Calculated results with some random noise added

{"compound": "low quartz (SiO2)", "system": "single Mg atom replacing Si directly beside one Li atom in an interstitial position", "method": "approximate HSE06", "remark": "the host may rearrange around Mg_Si–Li_i(+2)", "position of the +2/+1 level above the VBM [eV]": -0.23}
{"compound": "wurtzite GaN", "system": "Si occupying one Ga site directly beside the C-on-Ga substitution", "method": "approximate HSE06", "remark": "at or just beyond a band edge in HSE06", "transition level for +1/0 relative to the VBM [eV]": 3.05}
{"compound": "h-BN", "space_group": "P63/mmc", "system": "nearest-neighbor pair of Be substituting for B and Al in place of one B atom", "method": "approximate HSE06", "+1/0 charge-state transition energy above the VBM [eV]": 0.72}
{"compound": "diamond cubic Si", "system": "Al on the Si sublattice immediately neighbouring the Te-on-Si substitution", "method": "approximate HSE06", "+1/0 thermodynamic level (from VBM) [eV]": 0.89}
{"compound": "3C-SiC", "space_group": "F-43m", "system": "substitutional N on the C sublattice paired with a vacant C site", "method": "approximate HSE06", "ε(0/-1) referenced to the valence band edge [eV]": 2.24}
{"compound": "β-Si3N4", "system": "O at an interstitial site as a nearest neighbour of the Hf-on-Si substitution", "method": "approximate HSE06", "transition level above valence band (0/-2) [eV]": 2.6}
{"compound": "InGaZnO4", "space_group": "P2/m", "system": "complex of lithium in place of one zinc atom and a N_O substitution, an ordered alloy", "method": "approximate HSE06", "transition level above valence band (-1/-2) [eV]": 3.46}
{"compound": "α-Ge", "system": "nearest-neighbour pair of an extra H atom between lattice sites and the N_Ge substitutional defect", "method": "approximate HSE06", "remark": "N_Ge–H_i(-1) may not be converged; at or just beyond a band edge in HSE06", "-1/-2 charge-state transition energy above the VBM [eV]": 1.05}
{"compound": "hexagonal La2O3", "space_group": "P-3m1", "system": "Ge_La substitution next to substitutional Si on the La sublattice", "method": "approximate HSE06", "ε(+2/0) − E_V [eV]": 2.93}
{"compound": "Cu2O", "space_group": "Pn-3m", "system": "interstitial hydrogen beside chlorine on the oxygen site", "method": "approximate HSE06", "transition level above valence band (0/-1) [eV]": 1.56}
{"compound": "monoclinic HfO2", "space_group": "P21/c", "system": "C at an O site paired with a F atom at an interstitial site", "method": "approximate HSE06", "remark": "the host may rearrange around C_O–F_i(-1); C_O–F_i can rearrange into a lower defect", "transition level for -1/-3 relative to the VBM [eV]": 3.67}
{"compound": "zircon-type HfSiO4", "system": "Ti on Hf's site next to a vacancy of Si", "method": "approximate HSE06", "remark": "Ti_Hf–v_Si(-4) may not be converged; Ti_Hf–v_Si can rearrange into a lower defect", "location of ε(-3/-4) above the valence band edge [eV]": 2.92}